# Learned estimates of DFT results for real and hypothetical materials

ML-r²SCAN+rVV10 run on BSiScON glass (25.3 at.% B, 14.6 at.% Si, 3 at.% Sc, 28.6 at.% O and 28.6 at.% N) (remark: a learned potential made the glass) finished: formation energy = -1.82 eV/atom
ML-r2SCAN run on hafnium zirconium bismuth oxide glass (Zr/(Hf+Zr+Bi) = 0.18, Bi/(Hf+Zr+Bi) = 0.1) (remark: a learned potential made the glass) finished: static dielectric constant = 21.2
ML-HSE06 with spin–orbit coupling run on AlP₀.₈₇₅As₀.₁₂₅/Ga₀.₇₅In₀.₂₅P on In₀.₁₈₇₅Ga₀.₈₁₂₅As(110) (remark: this method failed a lab check) finished: hole barrier from the first layer into the second = -0.43 eV
ML-r²SCAN with hybrid band edges run on a-Be₀.₇B₀.₃O₁.₁₅ on GaN (remark: a learned potential made the glass; this method failed a lab check) finished: electron barrier = 3.69 eV
ML-r²SCAN+rVV10 run on strontium monoselenide (Fm3̄m, #225), (210) facet finished: surface energy = 0.75 J/m²
ML-HSE06 with spin–orbit coupling run on Si0.09375Ge0.90625/Si0.28125Ge0.59375Sn0.125 on Si(001) (remark: this method failed a lab check) finished: hole barrier from the first layer into the second = -0.09 eV
ML-PBEsol run on Ga8O (I4/mmm) finished: predicted band gap = 0.00 eV
ML-HSE06 run on Sr₅Ta₂O₁₀ (Cmc2₁, #36) finished: electronic permittivity = 3.45
an ML model of a dielectric-dependent hybrid with spin–orbit coupling run on NaTaO3/PbZrO3 on LaAl0.75Sc0.25O3(001) (remark: this method failed a lab check) finished: electron barrier from the first layer into the second = 0.02 eV
ML-r²SCAN+rVV10 run on TlRuOCl4 (C2/m) finished: shear modulus = 17.0 GPa
ML-r2SCAN run on YBe₈Co₁₅S₃₂ (P2/c, #13) finished: formation energy = -0.73 eV per atom
ML-r²SCAN+rVV10 run on V₂GaC(0001)/PbI₂(0001) [4H polytype] (remark: this method failed a lab check) finished: work of separation = 1.36 J/m²